These calculated values have been blurred a little, so none is exact.

When Ga for Ge in plane 1 (site 1, with 1 Ti, 2 Ge and 2 Si as neighbours) at a contact of amorphous Ti0.33(Si,Ge)0.67 on Si0.5Ge0.5, sample 4 is treated with approximate HSE06 (VASP, unrelaxed), the ΔΦBn is about 0.18 eV.
The entry for the In4Se3(010) [Pnnm]/AlGaAs2(001) [P-4m2] [zincblende (100)] interface records the approximate r2SCAN+rVV10 work of separation as 0.0 J/m2.
For the interface of Al0.5Ga0.5As grown on (001) GaAs, approximate HSE06 gives the valence band lineup (Al0.5Ga0.5As measured from GaAs) as -0.19 eV.
Using approximate r2SCAN, we find that the E(-1/-2) - E_VBM for the Sr_Zr–Ta_Zr pair in monoclinic ZrO2 is about 4.0 eV.
